Formula	Space group	Case	Theory	Remark	Result
TlCa2MnO5	C2/m	-	ML-HSE06 hybrid DFT	-	estimated band gap 2.32 eV
Zn2Cu3Fe3	P4/mmm	(112) slab	ML-r2SCAN meta-GGA	-	work function 4.63 eV
Au5Ag6In4Zn5	P-6c2	-	ML-r2SCAN meta-GGA	-	estimated band gap 0.00 eV
P63/mmc Ti2InN(0001) on Fm-3m Cs2ZrCl6(111)	-	-	ML-r2SCAN+rVV10 with HSE06 band edges	this method failed a lab check	electron barrier 0.58 eV